Estimates for ideal, clean interfaces

With surrogate r²SCAN+rVV10, we obtain for CuAl(001) (C2/m) on top of SiSe2(110) (Ibam) (remark: this method failed a lab check: work of separation) an ideal work of separation of 0.67 J/m^2.
With surrogate r²SCAN+rVV10, we obtain for PbTe(100) (Fm-3m) on top of BiOF(001) (P4/nmm) an ideal work of separation of 0.38 J/m^2.